Task: estimate the ML-r2SCAN result for tetragonal GeRhIrIn in I-4m2, tetragonal.
Answer: density of states at the Fermi level 0.266 per eV per atom

Q: What does ML-r2SCAN give for cubic CrMoWV in F-43m, cubic?
A: The density of states at the Fermi level is 0.505 per eV per atom.

Q: What does ML-r2SCAN give for cubic AlMn3 in Fm-3m, cubic?
A: The density of states at the Fermi level is 0.649 per eV per atom.

Task: estimate the ML-r2SCAN result for AgZn4Ga2 in P1.
Answer: density of states at the Fermi level 0.247 per eV per atom

Task: estimate the ML-r2SCAN result for triclinic Co2Ga10Hf3Ge5 in P1, triclinic.
Answer: density of states at the Fermi level 0.267 per eV per atom

Q: What does ML-r2SCAN give for orthorhombic SnCu3Sc2 in Pmm2, orthorhombic?
A: The density of states at the Fermi level is 0.549 per eV per atom.

Q: What does ML-r2SCAN give for orthorhombic Mg8RhCa4 in Pmm2, orthorhombic?
A: The density of states at the Fermi level is 0.624 per eV per atom.

Task: estimate the ML-r2SCAN result for monoclinic Sc5Ti2SnGe8Au in C2/m, monoclinic.
Answer: density of states at the Fermi level 0.388 per eV per atom

Task: estimate the ML-r2SCAN result for monoclinic Co5Fe2MnGd3 in C2/m, monoclinic.
Answer: density of states at the Fermi level 0.602 per eV per atom

Task: estimate the ML-r2SCAN result for tetragonal Al7CuBa2 in P4mm, tetragonal.
Answer: density of states at the Fermi level 0.336 per eV per atom

Q: What does ML-r2SCAN+rVV10 give for cubic Ag4Te10PtS in I-43m, cubic?
A: The density of states at the Fermi level is 0.388 per eV per atom.

Q: What does ML-r2SCAN give for monoclinic Pd8Ni2Co in C2/m, monoclinic?
A: The density of states at the Fermi level is 0.86 per eV per atom.

Task: estimate the ML-r2SCAN result for monoclinic Ga7Sn5 in C2/m, monoclinic.
Answer: density of states at the Fermi level 0.390 per eV per atom

Q: What does ML-r2SCAN give for tetragonal Pt2Ni2K in I4/mmm, tetragonal?
A: The density of states at the Fermi level is 0.662 per eV per atom.

Q: What does ML-r2SCAN give for orthorhombic Au6Sc10MgSr in Immm, orthorhombic?
A: The density of states at the Fermi level is 0.76 per eV per atom.

Q: What does ML-r2SCAN give for hexagonal Ni7Sc3B2 in P63/mmc, hexagonal?
A: The density of states at the Fermi level is 0.528 per eV per atom.

Task: estimate the ML-r2SCAN result for triclinic Au3SnGaMgY in P-1, triclinic.
Answer: density of states at the Fermi level 0.324 per eV per atom

Task: estimate the ML-r2SCAN result for monoclinic NpGa2Ca8 in C2/m, monoclinic.
Answer: density of states at the Fermi level 0.487 per eV per atom

Q: What does ML-r2SCAN give for monoclinic Rh4Y4Ge3 in C2/c, monoclinic?
A: The density of states at the Fermi level is 0.406 per eV per atom.

Task: estimate the ML-r2SCAN+rVV10 result for La3SnS2 in Immm.
Answer: density of states at the Fermi level 0.376 per eV per atom

Q: What does ML-r2SCAN give for hexagonal Pd2PoTe in P-6m2, hexagonal?
A: The density of states at the Fermi level is 0.525 per eV per atom.

Q: What does ML-r2SCAN give for tetragonal Al4Au3NiY2 in P-4m2, tetragonal?
A: The density of states at the Fermi level is 0.502 per eV per atom.

Q: What does ML-r2SCAN give for rhombohedral Pt5MoNi24Fe9Nb2 in R-3m, rhombohedral?
A: The density of states at the Fermi level is 0.711 per eV per atom.

Q: What does ML-r2SCAN give for Ca3TiO3Si2 in P-62m?
A: The density of states at the Fermi level is 0.184 per eV per atom.